Learned estimates of DFT results for known or invented materials:

- MoZnO4(100) (space group Pmmm, No. 47): ML-DFT (r2SCAN) surface energy per unit area 0.40 J/m^2
- K2CaCdAs2 (space group P-4m2), (112) surface: ML-r2SCAN+rVV10 surface energy per unit area 0.57 J/m^2
- MnSn15O16(211) (space group Im-3m, No. 229): ML-r2SCAN+rVV10 surface energy per unit area 0.43 J/m^2
- NaZn2GaO4(100) (space group Pmn21, No. 31): ML-DFT (r2SCAN) surface energy per unit area 1.03 J/m^2
- Ti10CoSnSb4(100) (space group I422, No. 97): ML-DFT (r2SCAN) surface energy per unit area 1.45 J/m^2
- Pr2CdO4(100) (space group Cmce, No. 64): ML-DFT (r2SCAN) surface energy per unit area 0.92 J/m^2
- KSi2N3(100) (space group Cmc21, No. 36): ML-DFT (r2SCAN) surface energy per unit area 1.04 J/m^2
- GeAs2Te4 (space group R3m), (11-20) surface: ML-r2SCAN+rVV10 surface energy per unit area 0.45 J/m^2